crystal & space group & method & estimated bandgap [eV] \\
\hline
ScNi6As4 & Cmcm, no. 63 & ML-r²SCAN & 0.0 \\
ReFeNi2 & Cmcm, no. 63 & ML-r²SCAN & 0.0 \\
Ti3NbGe2C2 & P3m1, no. 156 & ML-r²SCAN & 0.0 \\
Cr3Fe3Cu6O16 & Pmma & ML-r2SCAN+rVV10 & 0.0 \\
BaGe2O4 & R-3, no. 148 & ML-r²SCAN & 3.3 \\
CdGaAlSiAs4 & P21/m, no. 11 & ML-r²SCAN & 1.1 \\
CsSc2Cl7 & P21/m & ML-r2SCAN+rVV10 & 3.7 \\
InLaF2 & Amm2, no. 38 & ML-r2SCAN+rVV10 & 0.0 \\